formula; symmetry; case; theory; remark; result
rhombohedral Ag2ReBr6; R-3, rhombohedral; -; ML-r2SCAN+rVV10; -; effective mass (holes) 2.5 m₀
orthorhombic Cu2GeO4; Pnma, orthorhombic; (100) facet, from the bulk band edges; ML-r²SCAN; -; IP 6.2 eV
cubic GeTe(111) covered by hexagonal K3Sb(0001); -; -; ML-r2SCAN+rVV10; this method failed a lab check; separation work 0.7 J m⁻²
BaMn3(PO4)3; Imma; -; ML-r²SCAN; -; formation energy per atom -2.5 eV atom⁻¹